Properties predicted by machine learning for possibly hypothetical materials

At the ML-r²SCAN+U level, Li2Fe3As4O14 (P2_1/c, #14) shows an effective hole mass of 41 m_0.
At the ML-r²SCAN+rVV10 level, NaGdSrTe3 (Cmcm, #63) shows an effective hole mass of 0.70 m_0.
According to ML-r2SCAN meta-GGA, Na2Nd2Tl4I9F3 (P-1) has an effective hole mass of 1.38 m_0.
According to ML-r2SCAN meta-GGA, AgBaAs3O9 (P-1, #2) has an effective hole mass of 9.1 m_0.
According to ML-r²SCAN+rVV10, Ge5H8O4 (P-1, #2) has an effective hole mass of 2.31 m_0.
At the ML-r²SCAN+rVV10 level, ordered SrTe0.5S0.5 (Pmmn, #59) shows an effective hole mass of 0.64 m_0.
At the ML-r2SCAN meta-GGA level, InScCe6S12 (P2_12_12, #18) shows an effective hole mass of 37 m_0.
According to ML-r2SCAN meta-GGA, orthorhombic TiGd2O5 has an effective hole mass of 3.18 m_0.
According to ML-r²SCAN+rVV10, Sc2S5O13 (P-1, #2) has an effective hole mass of 8.0 m_0.
According to ML-r²SCAN+rVV10, Li12H20Ga2O2 (P21/c) has an effective hole mass of 3.5 m_0.
At the ML-r²SCAN+rVV10, without spin-orbit coupling, averaged at 300 K, over all directions level, EuRb4Br6 (R-3c, #167) shows a ⟨mh*⟩ of 47 m_0.
According to ML-r²SCAN+rVV10, HoBiSe3 (Pnma) has an effective hole mass of 0.90 m_0.
At the ML-r²SCAN+rVV10 level, C17H15BCu2N2O2 (P-1, #2) shows an effective hole mass of 9.6 m_0.
According to ML-r2SCAN meta-GGA, Ac4O2Se3F2 (P-3m1, #164) has an effective hole mass of 1.60 m_0.
According to ML-r²SCAN, averaged at 300 K, over all directions, GaLiPo2 (Pna2_1, #33) has a ⟨mh*⟩ of 0.54 m_0.
At the ML-r²SCAN+rVV10 level, As12H10N2O4S (P-1, #2) shows an effective hole mass of 3.8 m_0.
According to ML-r2SCAN meta-GGA, Pu3InRb2O12 (P2_1, #4) has an effective hole mass of 12.4 m_0.
At the ML-r2SCAN meta-GGA level, K2(N3)Br (P4/mbm) shows an effective hole mass of 2.93 m_0.
At the ML model of a calculation of effective masses (r²SCAN on HSE06's structure, without spin-orbit coupling) level, SnGa2MgN4 (Pmn2_1, #31) shows a ⟨mh*⟩ of 1.39 m_0.
At the ML-r²SCAN+rVV10 level, BiRaO2Br (Cmcm, #63) shows an effective hole mass of 3.16 m_0.
At the ML-HSE06 with spin-orbit coupling where it matters, averaged at 300 K, over all directions level, ordered Mg0.5Zn1.5GeO4 (Fd-3m, #227) shows a HSE06 mean hole effective mass mh* of 2.33 m_0.
According to ML-r2SCAN meta-GGA, SiO4Se (P2_1/c, #14) has an effective hole mass of 3.9 m_0.
At the ML-r²SCAN+rVV10 level, TlKRb2I4 (P2/m, #10) shows an effective hole mass of 2.63 m_0.
According to ML-r2SCAN meta-GGA, Cu3V2O8 (C2/m) has an effective hole mass of 5.3 m_0.